formula, space group, system, method, electron work function [eV]
Zr6U2P9, P-31m, (11-20) face, ML-r2SCAN+rVV10, 4.0
TiZnBi, C2/m, (20-1) surface, ML-DFT (r2SCAN), 4.2
Tc4ScGe2, P4_2/mnm, (001) face, ML-DFT (r2SCAN), 3.9
CaAu3Si, Pa-3, (100) surface, ML-DFT (r2SCAN), 4.0
CrAl2S4, Fd-3m, (100) face, ML-r2SCAN+rVV10, 5.0
Ca2Rh4Ag3, C2/m, (20-1) surface, ML-DFT (r2SCAN), 3.4
MnRuRh, F-43m, (211) face, ML-DFT (r2SCAN), 4.4
Co3Mo, P6_3/mmc, (10-13) face, ML-DFT (r2SCAN), 4.6
Au2Pt7, P-31m, (10-11) face, ML-r2SCAN+rVV10, 5.5
ZrHo3N4, Cmmm, (100) face, ML-DFT (r2SCAN), 1.7
NbPa3Eu4, P6/m, (12-31) face, ML-DFT (r2SCAN), 2.9
Si2Sn, Pnma, (210) face, ML-DFT (r2SCAN), 4.5
K2La2Se3, R-3m, (0001) surface, ML-r2SCAN+rVV10, 2.9
TeCu4Ge, P4/nmm, (101) face, ML-DFT (r2SCAN), 4.5
Al2ScSi, P4/mmm, (001) face, ML-DFT (r2SCAN), 4.2
Zn4V14Ge2BAs4N7, R3m, (11-20) face, ML-DFT (r2SCAN), 4.1